# Output of a DFT surrogate for real and hypothetical materials (not calculations)

tetragonal SrMnSbF (P4/nmm), (110) surface by ML-r2SCAN → VBM depth below vacuum 3.66 eV
rhombohedral TlZnF3 (thallium zinc fluoride) (R3c), (11-20) surface by ML-r2SCAN+U → VBM depth below vacuum 7.03 eV
rhombohedral KSc3Cr2O8(OH)6 (R-3m), (11-26) surface by ML-r2SCAN → VBM depth below vacuum 6.70 eV
trigonal CsPa3O8 (cesium protactinium oxide) (P-3m1), (0001) surface by ML-r2SCAN+rVV10 → VBM depth below vacuum 3.61 eV
CrTe16S7O56 (Pm), (11-1) surface by ML-r2SCAN+rVV10 → VBM depth below vacuum 6.69 eV
trigonal Gd6Al2GeS14 (P3), (10-11) surface by ML-r2SCAN → VBM depth below vacuum 5.83 eV
hexagonal LiAlTa2O5 (lithium aluminum tantalum oxide) (P-6c2), (10-10) surface by ML-r2SCAN → VBM depth below vacuum 3.62 eV
orthorhombic Li2BaSnTe4 (lithium barium tin telluride) (Pmn2_1), (010) surface by ML-r2SCAN+rVV10 → VBM depth below vacuum 5.40 eV
SnGe4O5 (I-4), (210) surface by ML-r2SCAN+U → VBM depth below vacuum 5.33 eV
LiNiVO4 (C2/c), (100) surface by ML-r2SCAN → VBM depth below vacuum 6.83 eV
trigonal FeGaTeO6 (P-31c), (0001) surface by ML-r2SCAN → VBM depth below vacuum 8.14 eV
orthorhombic KNaSe3 (potassium sodium selenide) (Cmc2_1), (311) surface by ML-r2SCAN+rVV10 → VBM depth below vacuum 4.33 eV
orthorhombic SiO2 (Ibam), (110) surface by ML-r2SCAN → VBM depth below vacuum 8.03 eV
rhombohedral ordered InP0.5As0.5 (R3m), (11-20) surface by ML-r2SCAN+rVV10 → VBM depth below vacuum 5.22 eV
silver β-alumina (AgAl11O17), (10-11) surface by ML-r2SCAN → VBM depth below vacuum 5.31 eV
rhombohedral B3Si2C2N3 (R3m), (11-20) surface by ML-r2SCAN → VBM depth below vacuum 5.42 eV